I4/mmm Ba2ZnN2(110) on R-3m RbTbS2(0001) was studied in ML-r2SCAN+rVV10 (remark: this method failed a lab check), where its work of separation equals 0.33 J/m².

Pnma TiSi(210) on Cmce BaSiN2(010) was studied in ML-r2SCAN+rVV10 (remark: this method failed a lab check), where its work of separation equals 0.61 J/m².

wurtz-stannite Cu2CdSiSe4(010) on tetragonal CuAl2(101) was studied in ML-r2SCAN+rVV10 (remark: this method failed a lab check), where its work of separation equals 0.90 J/m².

Within ML-r2SCAN+rVV10, perovskite YScO3(110) on hexagonal Cr2AlC(10-10), coincidence cell 3 (remark: this method failed a lab check) is found to have a work of separation of 1.43 J/m².

Within ML-r2SCAN+rVV10, rhombohedral RbSmSe2(10-14) on half-Heusler LiZnP(110) (remark: this method failed a lab check) is found to have a work of separation of 0.62 J/m².

Within ML-r2SCAN+rVV10, Pbam Ru5Si3(010) on I-42d CuInSe2(110) (remark: this method failed a lab check) is found to have a work of separation of 1.93 J/m².

cubic AuZn(110) on hcp Tl(0001) was studied in ML-r2SCAN+rVV10 (remark: this method failed a lab check), where its work of separation equals 1.39 J/m².

Within ML-r2SCAN+rVV10, P-3m1 Co2AlSi2(11-20) on Pm-3m TaIr3(111) (remark: this method failed a lab check) is found to have a work of separation of 4.73 J/m².

Within ML-r2SCAN+rVV10, Fm-3m Co2FeAl(111) on Cmcm Ta3N5(110) (remark: this method failed a lab check) is found to have a work of separation of 2.93 J/m².

Within ML-r2SCAN+rVV10, C2/m Ga4GeO8(001) on Fm-3m PbTe(100) (remark: this method failed a lab check) is found to have a work of separation of 0.63 J/m².

Within ML-r2SCAN+rVV10, cubic KMgF3(110) on cubic GaP(110) (remark: this method failed a lab check) is found to have a work of separation of 0.90 J/m².

Within ML-r2SCAN+rVV10, fcc Au(100) on β-ZrMo2O8(20-1) (remark: this method failed a lab check) is found to have a work of separation of 0.52 J/m².